Machine-learning estimates, not calculations

We ran ML-predicted r2SCAN+rVV10 on the Al-terminated Ti2AlC(0001) (211 MAX type)–Hf(0001) interface (remark: this method has passed no lab check, and failed one on pairs that react) and found that its interfacial cleavage energy is 3.53 J/m^2.
We ran ML-predicted r2SCAN+rVV10 on a Mo2N(100) (I4_1/amd)/MgS(100) (Fm-3m) stack (remark: this method failed a lab check: work of separation) and found that its work of separation (WoS) is 1.04 J/m^2.
We ran ML-predicted r2SCAN+rVV10 on a BaCu2Se2(101) (Pnma)/Ag2BaSnS4(010) (I222) stack and found that its work of separation (WoS) is 0.72 J/m^2.
When a TaC(100) (Fm-3m)/LaNi2(100) (Fd-3m) stack is calculated with ML-predicted r2SCAN+rVV10, the work of separation (WoS) is 2.82 J/m^2.
We ran ML-predicted r2SCAN+rVV10 on a Pd4S(001) (P-42_1c)/Rb2Te(111) (Fm-3m) stack (remark: this method failed a lab check: work of separation) and found that its work of separation (WoS) is 1.04 J/m^2.
We ran ML-predicted r2SCAN+rVV10 on a Ta5B6(010) (Cmmm)/GaN(100) (F-43m) stack (remark: this method failed a lab check: work of separation) and found that its work of separation (WoS) is 5.38 J/m^2.
When a Nb3Sn(110) (Pm-3n)/LaAlO3(110) (Pm-3m) stack is calculated with ML-predicted r2SCAN+rVV10 (remark: this method failed a lab check: work of separation), the work of separation (WoS) is 2.22 J/m^2.
We ran ML-predicted r2SCAN+rVV10 on Pm-3m ScRh3(100) on I-42d MgGeAs2(001) (remark: this method failed a lab check: work of separation) and found that its work of separation (WoS) is 3.28 J/m^2.
We ran ML-predicted r2SCAN+rVV10 on a Ta2B(101) (I4/mcm)/As(0001) (R-3m) stack and found that its work of separation (WoS) is 2.71 J/m^2.
When Fm-3m Ir(111) on Fm-3m Ni(100) is calculated with ML-predicted r2SCAN+rVV10, the work of separation (WoS) is 5.44 J/m^2.
When Al(001) on TiO2-ended SrTiO3(001) (cubic perovskite structure) is calculated with ML-predicted r2SCAN+rVV10 (remark: this method failed a lab check: a work of adhesion's change between two substrates), the interfacial cleavage energy is 1.19 J/m^2.
When a SrNbO3(010) (Pnma)/KZnF3(100) (Pm-3m) stack is calculated with ML-predicted r2SCAN+rVV10 (remark: this method failed a lab check: work of separation), the work of separation (WoS) is 2.34 J/m^2.